Within ML-r2SCAN, Sr₂Sn₃IrRh (space group I4mm) is found to have an elastic constant (C12) of 48 GPa.
The (11-1) surface of Ba4AgGaS6 (space group P21/c) was studied in ML-r2SCAN+rVV10, where its predicted gap at face equals 2.3 eV.